Estimated by a model fitted to DFT

Crystal & Functional & Remark & Work of separation [J/m²] \\
\hline
film of Cs (110) on Ir₂Si (010) & surrogate r2SCAN+rVV10 & - & 1.29 \\
P63/mmc Tl(10-10) on C2/c Ta2O5(100) & surrogate r2SCAN+rVV10 & this method failed a lab check: work of separation & 0.52 \\
film of In (110) on CuAl₂ (101) & surrogate r2SCAN+rVV10 & - & 1.54 \\
film of Ir (100) on SrS₂ (112) & surrogate r2SCAN+rVV10 & this method failed a lab check: work of separation & 2.61 \\
film of α-W (110) on BaAu₂P₄ (001) & surrogate r2SCAN+rVV10 & this method failed a lab check: work of separation & 3.62 \\
Fd-3m ZrW2(111) on P63/mmc WS2(0001) & surrogate r2SCAN+rVV10 & this method failed a lab check: work of separation & 2 \\
film of Sr (101̄0) on wurtzite CuI (101̄0) & surrogate r2SCAN+rVV10 & this method failed a lab check: work of separation & 1.08 \\
film of CsCl (100) on ZnGa₂O₄ (100) & surrogate r2SCAN+rVV10 & - & 1.04 \\
CuAu(101) on Pb-ended PbTiO3(100) (tetragonal perovskite structure) & surrogate r2SCAN+rVV10 & this method failed a lab check: a work of adhesion's change between two substrates & 0.73 \\
Ti(0001) on V2O5(001) (shcherbinaite structure) & surrogate r2SCAN+rVV10 & this method failed a lab check: a work of adhesion's change between two substrates & 4.78 \\
film of YGe₃ (010) on Nb₂Se (001) & surrogate r2SCAN+rVV10 & - & 1.67 \\
film of Ru (101̄0) on Bi (011̄2) & surrogate r2SCAN+rVV10 & - & 2.83 \\